Estimated by a model fitted to DFT

Formula; Method; Remark; Work of separation [J/m²]
magnesium selenide (100) (Fm-3m) with a sodium bifluoride (01-12) (R-3m) overlayer; ML-predicted r2SCAN+rVV10; -; 0.45
aluminum tantalate (010) (Pbcn) with a cobalt distannide (110) (I4/mcm) overlayer; ML-predicted r2SCAN+rVV10; this method failed a lab check: work of separation; 0.61
disilicon dinitride oxide (110) (Cmc2₁) with a scandium tantalate (010) (P2/c) overlayer; ML-predicted r2SCAN+rVV10; -; 2.65
Zr₅Te₆(11-20) (P-3m1) with a titanium monosilicide (110) (Pnma) overlayer; ML-predicted r2SCAN+rVV10; -; 1.74
P-3m1 PtSe2(0001) on P-3m1 SrMg2N2(0001); ML-predicted r2SCAN+rVV10; this method failed a lab check: work of separation; 0.81
barium hexafluorotitanate (01-12) (R-3m) with a VNi₃(001) (I4/mmm) overlayer; ML-predicted r2SCAN+rVV10; this method failed a lab check: work of separation; 1.05
Fm-3m Ni(110) on I41/a SrMoO4(001); ML-predicted r2SCAN+rVV10; this method failed a lab check: work of separation; 1.24
FeNi(101) (P4/mmm) with a MnGa(001) (P4/mmm) overlayer; ML-predicted r2SCAN+rVV10; -; 4.08
titanium carbide (100) (Fm-3m) with a TaNi₂(110) (I4/mmm) overlayer; ML-predicted r2SCAN+rVV10; -; 3.31
tantalum digermanide (10-11) (P6₂22) with a scandium monosilicide (010) (Cmcm) overlayer; ML-predicted r2SCAN+rVV10; -; 2.26
HfMo₂(110) (Fd-3m) with a V₂GaC(0001) (P6₃/mmc) overlayer; ML-predicted r2SCAN+rVV10; -; 4.78
tin(100)/pseudobrookite-type tantalum(V) nitride (110); ML-predicted r2SCAN+rVV10; this method failed its lab check; 0.91
molybdenum dioxide (100) (P4₂/mnm) with a HoHg(110) (Pm-3m) overlayer; ML-predicted r2SCAN+rVV10; -; 2.49
beryllium selenide (111)A (F-43m) with a zinc chloride (100) (Pna2₁) overlayer; ML-predicted r2SCAN+rVV10; -; 1.32
rubidium azide (001) (I4/mcm) with a Ta₅B₆(010) (Cmmm) overlayer; ML-predicted r2SCAN+rVV10; this method failed a lab check: work of separation; 2.16
Ta₃B₂(110) (P4/mbm) with a vanadium(100) (Im-3m) overlayer; ML-predicted r2SCAN+rVV10; -; 5.32